Estimates for ideal, clean interfaces

P63/mmc Re(0001) on Pm-3m ErMg(111); surrogate r2SCAN+rVV10; work of separation: 3.37 J/m²
interface between Ga(010) and WO3(−101); surrogate r2SCAN+rVV10 (remark: this method failed a lab check: a work of adhesion's change between two substrates); work of separation: 0.89 J/m²
Pt5Se4(001) [P21/c]/Ga3PO7(11-20) [R3m]; surrogate r2SCAN+rVV10 (remark: this method failed a lab check: work of separation); work of separation: 0.97 J/m²
Immm V3B4(001) on P63/mmc Hf(10-11); surrogate r2SCAN+rVV10; work of separation: 5.21 J/m²
Ir3Ge7(100) [Im-3m]/SrAgP(10-10) [P63/mmc]; surrogate r2SCAN+rVV10 (remark: this method failed a lab check: work of separation); work of separation: 1.62 J/m²
Pnnm CaBr2(110) on P63/mmc BN(0001); surrogate r2SCAN+rVV10; work of separation: 0.21 J/m²
Nb5N6(0001) [P63/mcm]/Rh(111) [Fm-3m]; surrogate r2SCAN+rVV10; work of separation: 2.74 J/m²
ZrB2(0001) [P6/mmm]/PbI2(0001) [P63mc]; surrogate r2SCAN+rVV10 (remark: this method failed a lab check: work of separation); work of separation: 1.17 J/m²
CuI(111)A [F-43m]/GaSb(111)A [F-43m]; surrogate r2SCAN+rVV10; work of separation: 0.54 J/m²
V3B2(201) [P4/mbm]/W2B(001) [I4/mcm]; surrogate r2SCAN+rVV10; work of separation: 5.87 J/m²
VB(001) [Cmcm]/Hf(0001) [P63/mmc]; surrogate r2SCAN+rVV10; work of separation: 5.21 J/m²
Ba3P2O8(0001) [R-3m]/CdAs2(110) [I4122]; surrogate r2SCAN+rVV10; work of separation: 0.71 J/m²